Values estimated by a neural network for known or invented materials (not first-principles results)

Compound & Space group & System & Theory & Remark & Result \\
\hline
Ba-Pd-Ag-Ga compound BaPdAg$_2$Ga$_4$ & R$\bar{3}$m & - & ML-PBEsol & - & bulk modulus 66 GPa \\
YGaSeO6 & P-31c & - & ML-r2SCAN & - & isotope-pure κ$_{ph}$ at T = 300 K, averaged over directions (BTE, r2SCAN) 11 W/m·K \\
Rh-Al compound Rh$_2$Al$_9$ & P2$_1$/c & Al_Rh + Rh_Al antisite pair, charge: 0 & ML-r2SCAN & - & close anti-site pair energy 2.1 eV \\
amorphous BeO on a ML WSe$_2$ substrate & - & - & ML-r2SCAN with hybrid band edges & a learned potential made the glass; this method failed a lab check & electron barrier height 3.3 eV \\